* β-AlIn0.25Ga0.75O3/β-Al0.25In0.25Ga1.5O3 heterojunction on a (−201) β-Al0.5Ga1.5O3 substrate: an ML model of a dielectric-dependent hybrid with spin–orbit coupling (remark: this method failed a lab check) hole barrier from the first layer into the second -0.18 eV
* K0.5Na0.5TaO3/LaLuO3 heterojunction on a (001) AgTaO3 substrate: an ML model of a dielectric-dependent hybrid with spin–orbit coupling (remark: this method failed a lab check) hole barrier from the first layer into the second -0.66 eV